Surrogate-model predictions

[surrogate HSE06] Si, Na at an interstitial site next to Se at a substitutional site: binding energy (positive if they attract) (Se_Si(+1) + Na_i(+1) → Se_Si–Na_i(+2)) = -0.21 eV
[ML-estimated HSE06] wurtzite GaN (P63mc), interstitial Mn next to interstitial Mn (remark: shallow levels aren't counted): transition level below conduction band (0/-1) = 0 eV
[ML-predicted HSE06] theta-Al₂O₃ (C2/m, no. 12), Ti-for-Al substitution next to a Mn-for-Al substitution: binding energy (positive if they attract) (Mn_Al(-1) + Ti_Al(-1) → Mn_Al–Ti_Al(-2)) = -0.34 eV
[estimated HSE06] monoclinic HfO₂, Nb-for-Hf substitution next to an In-for-Hf substitution: binding energy (positive if they attract) (Fermi level at mid-gap) = 0.34 eV